{"formula": "SrCe2Se2F4", "sg": "I4/mmm, no. 139", "xc": "ML-r2SCAN", "cohesive energy [eV/atom]": 5.62}
{"formula": "Ti2PdN", "sg": "Cmcm", "xc": "ML-r2SCAN", "reflectance (450 nm) [%]": 49.8}